# Neural-network predictions

According to an ML model of a learned potential, amorphous gallium-arsenic-tellurium (10 at.% Ga, 15 at.% As and 75 at.% Te) has a mass per unit volume of 5.52 g/cm³. At the ML model of a learned potential level, amorphous Si38La34Ti15Al13 oxide shows a mass per unit volume of 4.14 g/cm³. According to an ML model of a learned potential, amorphous Ge17Sb6Te77 has a mass per unit volume of 5.54 g/cm³. According to an ML model of a learned potential, amorphous arsenic-antimony-sulfur (42 at.% As, 10 at.% Sb and 48 at.% S) has a mass per unit volume of 3.50 g/cm³. According to an ML model of a learned potential, amorphous Si<sub>31.2</sub>Sr<sub>8.8</sub>O<sub>37.8</sub>N<sub>22.2</sub> has a mass per unit volume of 3.09 g/cm³. According to an ML model of a learned potential, amorphous Si-Mg-Ta-O (cation ratio Si:Mg:Ta = 49:44:7) has a mass per unit volume of 3.08 g/cm³. According to an ML model of a learned potential, amorphous Si<sub>20.5</sub>Mg<sub>17.2</sub>Sr<sub>3.3</sub>O<sub>54.3</sub>N<sub>4.7</sub> has a mass per unit volume of 2.85 g/cm³. According to an ML model of a learned potential, amorphous Si-Ta-Y-O (cation ratio Si:Ta:Y = 61:29:10) has a mass per unit volume of 3.94 g/cm³. According to an ML model of a learned potential, amorphous Se52Sr48 oxide has a mass per unit volume of 4.06 g/cm³. At the ML model of a learned potential level, amorphous germanium-antimony-tellurium (5 at.% Ge, 36 at.% Sb and 59 at.% Te) shows a mass per unit volume of 5.96 g/cm³. At the ML model of a learned potential level, amorphous Sr63Si25Mg12 oxide shows a mass per unit volume of 3.95 g/cm³. At the ML model of a learned potential level, amorphous germanium-arsenic-tellurium (11 at.% Ge, 29 at.% As and 60 at.% Te) shows a mass per unit volume of 5.29 g/cm³.